Machine-learning estimates, not calculations

| Crystal | Space group | Case | Theory | Result |
|---|---|---|---|---|
| orthorhombic hafnium(IV) oxide | #29 | complex of the hydrogen interstitial and tungsten substituting for hafnium | ML-predicted hybrid DFT (HSE06) | binding energy (isolated defects minus complex) for (W_{Hf}-H_{i})^-1 formed from W_{Hf}^0 + H_{i}^-1 0.29 eV |
| diamond-cubic Ge | Fd-3m | H on Ge's site next to In on Ge's site | surrogate hybrid DFT (HSE06) | binding energy (isolated defects minus complex) for (H_{Ge}-In_{Ge})^-3 formed from H_{Ge}^-3 + In_{Ge}^-1 + h⁺ 0.06 eV |
| alpha-quartz silicon(IV) oxide | #154 | complex of the iron interstitial and phosphorus substituting for silicon | ML-predicted hybrid DFT (HSE06) | binding energy (isolated defects minus complex) for (P_{Si}-Fe_{i})^0 formed from P_{Si}^0 + Fe_{i}^0 1.28 eV |
| 3C-carborundum | - | complex of germanium substituting for silicon and boron substituting for carbon | ML-estimated hybrid DFT (HSE06) | binding energy (isolated defects minus complex) for (B_{C}-Ge_{Si})^+1 formed from B_{C}^+1 + Ge_{Si}^0 0.19 eV |